Machine-learning estimates, not calculations

3C-SiC (F-43m), nearest-neighbor pair of an extra, interstitial Cu atom and Cl on the Si site by ML-estimated HSE06 (remark: shallow levels aren't counted) → +1/0 transition level relative to the CBM (downward) 0.49 eV